Surrogate-model predictions for known or invented materials (not first-principles results):

monoclinic NaFeAs₄O₁₂ (P2₁/c, No. 14) by ML-r2SCAN meta-GGA → conduction-band density-of-states effective mass 10.3 m₀